* Rh4NiSr2Si3 (P-4m2, No. 115): ML-r²SCAN plasma frequency 2.86 eV
* Sc2Sn3O9 (P-1, No. 2): ML-r²SCAN mean electron mass 0.39 electron masses
* MnMoO5P (C2/c, No. 15): ML-PBEsol+U electronic permittivity 5.32
* TaCoN2 (P63/mmc, No. 194), (10-11) surface plane: ML-r²SCAN surface energy 2.32 J/m²
* ScAlN2 (110) [Pmc21] [wurtzite (10-10)]/SnWO4 (010) [Pnna] heterojunction: ML-r²SCAN+rVV10 with HSE06 band edges valence offset (film less substrate) -0.35 eV
* La2Si (P63/mmc, No. 194), (11-20) surface plane: ML-r²SCAN surface energy 0.77 J/m²
* GaIr in contact with amorphous Al2O3: ML-r²SCAN (remark: a learned potential made the glass) unrelaxed work of separation 1.07 J/m²
* Cr2SrLi2Se5 (C2/m, No. 12), (100) surface plane: an ML model of the study of adsorption in HSE06 (starting from r²SCAN+rVV10's structures) adsorption energy of O by HSE06 1.32 eV
* HfZr2Pt4Sb4 (I-42m), at 300 K: ML-r²SCAN isotopically pure lattice thermal conductivity 8.6 W/(m K)
* stronadelphite (S-FAP), Sr diffusion via vacancies, ion charge: 2, path: the easiest: ML-r²SCAN on a learned potential's paths migration barrier 1.75 eV
* SnZnSbAs (Cc, No. 9), substitutional In on the Sn site: ML-r²SCAN+rVV10 with HSE06 band edges (remark: further charges may be stable) transition level above valence band (0/-1) 0.00 eV
* film of YPt2 on SiGe (110): ML-r²SCAN with HSE06 band edges (remark: this method failed a lab check) electron barrier 0.70 eV
* NbAu2 (10-11) [P6/mmm]/RbDyO2 (10-14) [R-3m] stack, fit 2: ML-r²SCAN+rVV10 (remark: this method failed a lab check) work of separation 1.20 J/m²
* EuPbTe2 (P4/mmm, No. 123): ML-GW (G0W0 from r²SCAN) predicted band gap 0.59 eV
* amorphous Hf–La–Nb–Ba–O–N (23 at.% Hf, 7.8 at.% La, 4.3 at.% Nb, 3.9 at.% Ba, 38.4 at.% O and 22.6 at.% N): ML-r²SCAN+rVV10 (remark: a learned potential made the glass) formation energy -2.85 eV/atom
* Si2H6Se (P43212, No. 96): ML-r²SCAN+rVV10 (remark: without LO-TO splitting) top optical phonon 2149 cm⁻¹
* MgCoY (F-43m, No. 216), (100) surface plane: ML-r²SCAN work function 3.22 eV
* Mg4MnO5 (P2/c), (010) surface, from the bulk band edges: ML-HSE06 ionization potential 4.34 eV
* Ga6PdAg (P4/mmm, No. 123), (112) surface plane: ML-r²SCAN work function 4.36 eV
* HgMg3Te4 (P-43m, No. 215), Mg diffusion via vacancies, ion charge: 2, path: the easiest: ML-r²SCAN+rVV10 on a learned potential's paths migration barrier 0.80 eV
* junction between Na0.5Ag0.5NbO3 and BaHf0.25Ge0.75O3 (substrate: SrTiO3(001)): an ML model of a dielectric-dependent hybrid + SOC (remark: this method failed a lab check) hole barrier from the first layer into the second 0.80 eV
* amorphous Al–O–N (48.3 at.% Al, 10.3 at.% O and 41.4 at.% N): ML-r²SCAN+rVV10 (remark: a learned potential made the glass) formation energy -1.69 eV/atom
* amorphous Sb90Mg10 oxynitride with 21% N: ML-r²SCAN (remark: a learned potential made the glass) predicted gap with tail states 2.12 eV
* Fe4NbSc (F-43m, No. 216), neutral Sc vacancy, Sc-rich: ML-r²SCAN defect formation energy 3.42 eV
* film of Mo2N on Si (111), with interfacial Au: ML-r²SCAN interface energy 0.86 J/m²
* WAlO4 (C2/m, No. 12), substitutional C on the O site: ML-HSE06 (remark: further charges may be stable) transition level above valence band (0/-1) 1.71 eV
* Lu2Sc2Ti3O12 (P-4), Ti on Sc's site, in the growth that favours it most: ML-r²SCAN with HSE06 band edges (remark: further charges may be stable) formation energy with Fermi level in mid gap -1.18 eV
* Mg15Y8Ge3B (P-4m2, No. 115): ML-r²SCAN predicted band gap 0.00 eV
* ZrIrCuSn (F-43m), Ir vacancy: ML-r²SCAN with HSE06 band edges (remark: further charges may be stable) transition level above valence band (0/-1) 0.56 eV
* Zn2PN3 (100) [Cmc21]/AlInAs2 (001) [P-4m2] [zincblende (100)] stack: ML-r²SCAN+rVV10 (remark: this method failed a lab check) work of separation 1.05 J/m²
* junction between PbTiO3 and YGa0.75Lu0.25O3 (substrate: LaAlO3(001)): an ML model of a dielectric-dependent hybrid + SOC (remark: this method failed a lab check) hole barrier from the first layer into the second 1.34 eV
* Ru3Mn6Ra4Ba8O30 (P63/mmc, No. 194): ML-r²SCAN shear modulus 49 GPa